# Surrogate-model predictions for possibly hypothetical materials (not first-principles results)

When Zr2SiN4 in No. 42 is calculated with ML-r2SCAN, the electronic permittivity by r2SCAN is 8.3.

We ran ML-r2SCAN on VPb9S7Br6Cl in No. 47 and found that its electronic permittivity is 7.54.

We ran ML-r2SCAN on CaTiAl2O7 in No. 5 and found that its electronic permittivity is 3.46.

When CuNiBi4Te7As4O7 in No. 2 is calculated with ML-HSE06, on the structure from r2SCAN+U+rVV10, the electronic permittivity in HSE06 is 11.5.

When LaGeMo6PtO21 in No. 2 is calculated with ML-r2SCAN+U and HSE06, the electronic permittivity is 4.71.

We ran ML-HSE06 on SrHfAl10As6S9 in Pnma and found that its electronic permittivity is 5.88.

We ran ML-HSE06 on Ba3ZnTa2O9 in Cmce and found that its electronic permittivity is 4.15.

When CsRh3S5 in C2/m is calculated with ML-r2SCAN, the electronic permittivity is 14.2.

When CaLu2O4 in Fd-3m is calculated with ML-HSE06, the electronic permittivity is 3.37.

We ran ML-HSE06 on Rb6NiPt2Se9 in No. 62 and found that its electronic permittivity is 5.64.

When Ce(HGeO2)3 in R3m is calculated with ML-HSE06, the electronic permittivity is 3.15.

We ran ML-r2SCAN on MgZnScAlS5 in P3m1 and found that its electronic permittivity is 5.38.

When Na2HY2B3N6 in No. 224 is calculated with ML-r2SCAN, the electronic permittivity by r2SCAN is 4.13.

We ran ML-r2SCAN on BaLiCaI2Cl5 in No. 61 and found that its electronic permittivity is 3.55.

We ran ML-HSE06 on monoclinic double perovskite Sr2YNbO6 and found that its electronic permittivity is 3.99.

We ran ML-HSE06, on the structure from r2SCAN+rVV10 on C4H6O2S2 in No. 2 and found that its electronic permittivity in HSE06 is 2.98.

When BaTh4(AsO4)6 in No. 1 is calculated with ML-r2SCAN, the electronic permittivity by r2SCAN is 3.28.

We ran ML-HSE06 on Ga4Br3F9 in No. 164 and found that its electronic permittivity is 2.63.

When BaSrScWO5N in Imm2 is calculated with ML-HSE06, the electronic permittivity is 4.69.

We ran ML-r2SCAN and HSE06 on GdRuO4 in No. 2 and found that its electronic permittivity is 6.97.

We ran ML-r2SCAN on CaPdF6 in R-3 and found that its electronic permittivity by r2SCAN is 2.60.

We ran ML-r2SCAN+U and HSE06 on CoC4O4·6H2O in No. 14 and found that its electronic permittivity is 2.52.

When RaMgMnBiBO6 in No. 146 is calculated with ML-r2SCAN, the electronic permittivity is 4.21.

When CuZn2GaSe4 in No. 111 is calculated with ML-HSEsol, the electronic permittivity is 6.77.